Estimates, from a fitted model

# ML-estimated φ [electron-volts]; ML-estimated formation enthalpy [eV/at.]
Au2Cd 4.65 -0.15
Hg2H3Br (P-3m1, #164) 4.62 -0.07
AlIn 4.06 0.02
PbBi1.56Sb0.44Te4 5.11 -0.22
Mg0.72Cd0.28Se (P63mc, #186) 4.81 -1.26
Re4Ca3B18C2 3.56 -0.42
Bi1.84Sb0.16Te1.85Se1.15 5.09 -0.21
Be13Mn 4.79 -0.07